Surrogate-model predictions

P4/mmm FePt(001) on P63/mmc Ti(10-10); ML-predicted r²SCAN+rVV10; work of separation (WoS) 5.8 J/m2
Nb3Au(100) (Pm-3n) covered by YZn(100) (Pm-3m); ML-predicted r²SCAN+rVV10; work of separation (WoS) 3.5 J/m2
Fm-3m Cs2GeF6(111) on R3m MoS2(0001); ML-predicted r²SCAN+rVV10; work of separation (WoS) 0.2 J/m2
ZnS(110) (F-43m) covered by MgSe2(100) (Pa-3); ML-predicted r²SCAN+rVV10; work of separation (WoS) 0.4 J/m2
Sr3Sn2O7(100) (Cmcm) covered by NdS2(100) (P2_1/c); ML-predicted r²SCAN+rVV10; work of separation (WoS) 1.1 J/m2
Pd3S(111) (Cmcm) covered by MoSi2(101) (I4/mmm); ML-predicted r²SCAN+rVV10; work of separation (WoS) 3.6 J/m2
In2Ge2O7(010) (C2/m) covered by Pm(0001) (P6_3/mmc); ML-predicted r²SCAN+rVV10 (remark: this method failed a lab check: work of separation); work of separation (WoS) 3 J/m2
LaSb(100) (Fm-3m) covered by Nb3Se4(10-10) (P6_3/m); ML-predicted r²SCAN+rVV10; work of separation (WoS) 1 J/m2
I-4 Ni3P(110) on Fd-3m Ti2C(110); ML-predicted r²SCAN+rVV10; work of separation (WoS) 4.1 J/m2
LaGa2(10-11) (P6/mmm) covered by LuMg(110) (Pm-3m); ML-predicted r²SCAN+rVV10; work of separation (WoS) 2.1 J/m2
NiGe(001) (Pnma) covered by MgPd(110) (Pm-3m); ML-predicted r²SCAN+rVV10; work of separation (WoS) 2.3 J/m2
Pm-3m NdCd(110) on I-42d CdSnAs2(110); ML-predicted r²SCAN+rVV10 (remark: this method failed a lab check: work of separation); work of separation (WoS) 1.6 J/m2
SiO2(100) (I-42d) covered by Ag2O(100) (Pn-3m); ML-predicted r²SCAN+rVV10; work of separation (WoS) 2.8 J/m2
Pm-3m SrHg(100) on R-3m Ba2NF(10-14); ML-predicted r²SCAN+rVV10 (remark: this method failed a lab check: work of separation); work of separation (WoS) 1 J/m2
CuAlTe2(001) (I-42d) covered by CuI(100) (F-43m); ML-predicted r²SCAN+rVV10; work of separation (WoS) 1.2 J/m2
I4/mcm CoSn2(101) on P6/mmm NdGa2(10-12); ML-predicted r²SCAN+rVV10; work of separation (WoS) 2 J/m2